Surrogate-model predictions

ML-predicted HSE06 gives a pair made of substitutional La on the Zn site and substitutional Re on the Zn site in zinc oxide an E_b for neutral pair from neutral constituents (> 0 is attractive) of -0.12 eV. ML-HSE06 gives a pair made of substitutional Mg on the Al site and substitutional Sn on the Al site in aluminum nitride an E_b for Mg_Al¹⁻ + Sn_Al¹⁺ ⇌ (Mg_Al–Sn_Al)⁰ (> 0 is attractive) of 0.56 eV.